Rough figures, taken from calculations and perturbed at random

Compound  Space group  Case  Method  Remark  Result
2H-aluminum nitride  -  sulfur–vacancy defect pair (S_N–V_Al)  approximate DFT-HSE06  S_N–v_Al can rearrange into a lower defect; v_Al can rearrange into a lower defect  binding energy (positive if they attract) (S_N(+1) + v_Al(0) → S_N–v_Al(+1)) 2.18 eV
monoclinic hafnium oxide  -  tungsten–vacancy defect pair (W_Hf–V_Hf)  approximate DFT-HSE06  W_Hf–v_Hf(-4) may not be converged; W_Hf–v_Hf can rearrange into a lower defect; v_Hf(-4) may not be converged  binding energy (positive if they attract) (W_Hf(0) + v_Hf(-4) → W_Hf–v_Hf(-4)) 0.19 eV
hexagonal La2O3  P-3m1  Ge on La's site next to N on O's site  approximate DFT-HSE06  the host may rearrange around N_O(+2)  binding energy (positive if they attract) (Ge_La(+1) + N_O(+2) → Ge_La–N_O(+3)) 0.96 eV
4H-silicon carbide  -  gallium–vacancy defect pair (Ga_Si–V_Si)  approximate DFT-HSE06  Ga_Si–v_Si(0) can rearrange into a lower defect; Ga_Si–v_Si can rearrange into a lower defect; v_Si can rearrange into a lower defect  binding energy (positive if they attract) (Ga_Si(0) + v_Si(0) → Ga_Si–v_Si(0)) 0.54 eV
HfZrO4  Pc  Al on Hf's site next to N on O's site, an ordered alloy  approximate DFT-HSE06  the host may rearrange around Al_Hf–N_O(+6); Al_Hf–N_O(+6) may not be converged; the host may rearrange around Al_Hf(+1); the host may rearrange around N_O(+5); N_O(+5) may not be converged  binding energy (positive if they attract) (Al_Hf(+1) + N_O(+5) → Al_Hf–N_O(+6)) 3.18 eV
hexagonal gallium nitride  -  magnesium–vacancy defect pair (Mg_Ga–V_N)  approximate DFT-HSE06  -  binding energy (positive if they attract) (between neutral defects) 3.75 eV
zinc-blende cadmium telluride  -  gallium–indium defect pair (Ga_Cd–In_Cd)  approximate DFT-HSE06  -  binding energy (positive if they attract) (between neutral defects) 0.35 eV
quartz (silica)  No. 154  carbon–fluorine defect pair (C_O–F_O)  approximate DFT-HSE06  C_O–F_O(-1) has rearranged away from the named sites  binding energy (positive if they attract) (C_O(0) + F_O(-1) → C_O–F_O(-1)) 4.72 eV
InGaZnO4  P2/m  Ga on Zn's site next to Ga on Zn's site, an ordered alloy  approximate DFT-HSE06  -  binding energy (positive if they attract) (between neutral defects) -0.98 eV
tetragonal strontium titanate  No. 140  magnesium–vacancy defect pair (Mg_Ti–V_Sr)  approximate DFT-HSE06  sensitive to the host's soft mode; the perfect host can distort, which the reference lacks; Mg_Ti–v_Sr(-4) may not be converged  binding energy (positive if they attract) (Fermi level at mid-gap) 0.04 eV
zinc-blende GaP  F-43m  Zn on Ga's site next to a vacancy of P  approximate DFT-HSE06  v_P can rearrange into a lower defect  binding energy (positive if they attract) (between neutral defects) 2.38 eV
cubic indium phosphide  No. 216  carbon–phosphorus defect pair (C_P–P_In)  approximate DFT-HSE06  -  binding energy (positive if they attract) (C_P(-1) + P_In(0) → C_P–P_In(-1)) -0.02 eV
alpha-alumina  No. 167  carbon–yttrium defect pair (C_Al–Y_Al)  approximate DFT-HSE06  C_Al–Y_Al(-4) has rearranged away from the named sites; the host may rearrange around C_Al–Y_Al(-4); the host may rearrange around C_Al(-3)  binding energy (positive if they attract) (C_Al(-3) + Y_Al(0) + e⁻ → C_Al–Y_Al(-4)) 2.67 eV
wurtzite zinc oxide  No. 186  chlorine–tin defect pair (Cl_O–Sn_Zn)  approximate DFT-HSE06  -  binding energy (positive if they attract) (Fermi level at mid-gap) -1.06 eV
diamond cubic silicon  -  selenium–chlorine defect pair (Se_Si–Cl_i)  approximate DFT-HSE06  -  binding energy (positive if they attract) (Se_Si(0) + Cl_i(+1) → Se_Si–Cl_i(+1)) 1.99 eV
cubic gallium arsenide  -  copper–silicon defect pair (Cu_Ga–Si_Ga)  approximate DFT-HSE06  -  binding energy (positive if they attract) (Cu_Ga(-2) + Si_Ga(+1) → Cu_Ga–Si_Ga(-1)) 1.13 eV